ML-r2SCAN+rVV10 predicts that Fm-3m Ag(111) on F-43m ZnTe(110) (remark: this method failed a lab check) has an interfacial work of separation of 0.8 J/m^2.